Formula	Symmetry	Theory	Remark	Result
NaBa3CaO6	P-1	ML-r2SCAN meta-GGA	-	high-frequency dielectric constant ε_∞ 3.69
Au6InGe	Pmm2	ML-r²SCAN+rVV10	-	formation energy from the elements -0.01 eV per atom
YAu2Zn3	P6/mmm	ML-r2SCAN meta-GGA	-	room-temperature resistivity 18.7 uOhm cm
a-Si0.9B0.1OxNy (N/(N+O) = 0.45)	-	ML-r²SCAN+rVV10	a learned potential made the glass	mass density 2.58 g/cm^3
Fm-3m TaC(100) on I41/amd TiO2(101)	-	ML-r²SCAN+rVV10 with HSE06 band edges	this method failed a lab check	n-type barrier height 0.15 eV
a-Ga0.52Al0.34Ti0.14O1.57	-	ML-r2SCAN meta-GGA	a learned potential made the glass	predicted electronic gap counting tail states 3.32 eV
interface of β-Ga1.25Al0.75O3 with β-In0.5Al1.5O3 grown on β-AlIn0.25Ga0.75O3(−201)	-	an ML model of a dielectric-dependent hybrid + SOC	this method failed a lab check	hole barrier from β-Al0.75Ga1.25O3 into β-Al1.5In0.5O3 -0.08 eV
a-Ga0.93Al0.07OxNy (N/(N+O) = 0.37)	-	ML-r2SCAN meta-GGA	a learned potential made the glass	E_form -1.70 eV per atom